compound & space group & case & theory & remark & result \\
\hline
Ag with Sn in solid solution (900 K) & - & - & ML-r2SCAN & - & segregation free energy at grain boundaries (ΔF_seg) -0.13 eV \\
amorphous Si72Sr28 oxynitride with 22% N & - & - & ML-r2SCAN & a learned potential made the glass & total dielectric constant (electronic + ionic) 7.9 \\
Al0.75Ga0.25As0.8125Sb0.1875/In0.5625Al0.4375As0.125P0.875 on In0.0625Al0.9375As0.875Sb0.125(001) & - & - & ML-HSE06 with spin–orbit coupling & this method failed a lab check & valence-band offset (first layer minus the second layer) 0.47 eV \\
melt-quenched amorphous 90.7WO3·9.3B2O3 & - & - & ML-r²SCAN+rVV10 & a learned potential made the glass & dens. 5.01 g cm⁻³ \\
Bi3SmS6 & R3 & - & ML-HSE06 & 4f levels left out & estimated band-gap energy 2.15 eV \\
IrScSr4Sb2O12 & No. 148 & nitrogen substitutional on oxygen & an ML model of the study of a defect (r²SCAN, against HSE06's band edges) & further charges may be stable & ΔE_f of the defect at midgap under optimal growth conditions for its formation 3.00 eV \\
melt-quenched amorphous Zn11As43Sb18Te28 & - & - & ML-r²SCAN with HSE06's shift & a learned potential made the glass; this method failed a lab check & estimated band gap energy by the Tauc method 0.58 eV \\
CoNi & No. 123 & - & ML-r2SCAN & - & shear modulus μ 103 GPa \\